The following values are all machine-learning estimates of the named functional's results, rather than calculations or measurements. Some random noise has been added.

For a system consisting of the Zr_i defect at the interface that Si(110) forms with Au (fcc) (remark: an idealized interface), the ML-estimated DFT (r2SCAN) best-site segregation energy (interface minus semiconductor interior) is -3.5 eV.
Checked the ML-estimated DFT (r2SCAN) bulk-to-interface segregation energy for an interstitial nitrogen atom at the SiGe(110) face beneath a layer of IrGe (remark: an idealized interface) and got -0.86 eV.
The ML-estimated DFT (r2SCAN) prediction for the segregation energy (minimum dopant energy over interface sites minus its energy within the semiconductor) of indium at a site normally held by Si at the interface that Si(100) forms with a-Ga₂O₃ (remark: an idealized interface; a learned potential made the glass) is 0.12 eV.
In this work, the segregation energy (best interface site versus semiconductor bulk, negative values favour pile-up) for the Mo/Si(100) heterointerface hosting arsenic on the Si sublattice (remark: an idealized interface) at the ML-estimated DFT (r2SCAN) level is -0.42 eV.
The short answer is that the ML-estimated DFT (r2SCAN) relaxed interfacial work of separation for Cr(110) on Pb-terminated PbTiO₃(100) with a sheet density of 1.2e15 sulfur atoms per cm² between them (remark: not checked against measurements) is 0.0 J/m².
We report the ML-estimated r2SCAN+rVV10 interfacial work of separation (both surfaces relaxed, impurity retained by the one that binds it more strongly) for the Ru(0001)/β-silicon nitride-structured Si₃N₄(101̄0) boundary decorated with an amount of hydrogen equivalent to 0.36 ML (remark: this method failed its lab check) as about 1.8 J/m².
The binding energy (positive if they attract) (between neutral defects) that ML-estimated hybrid DFT (HSE06) assigns to Se on Si's site next to Zr on Si's site in diamond cubic Si (Fd-3m) is 1.7 eV.
The table lists the ML-estimated DFT (r2SCAN) segregation energy per dopant atom for a single oxygen interstitial at the Ge(110) face beneath a layer of MoSi₂ (remark: an idealized interface) as -1.4 eV.
For the neutral-state binding energy of the Se_S substitutional defect directly beside an extra cobalt atom on the monolayer in ML MoS₂, ML-estimated hybrid DFT (HSE06) yields 0.47 eV.
Density functional theory with ML-estimated r2SCAN+rVV10 puts the work of separation after relaxation for the Ir(111)/Sr-terminated SrHfO₃(010) interface after the addition of 12.0 oxygen atoms per square nanometre (remark: this method failed a lab check: a work of adhesion's change between two substrates) at 0.98 J/m².
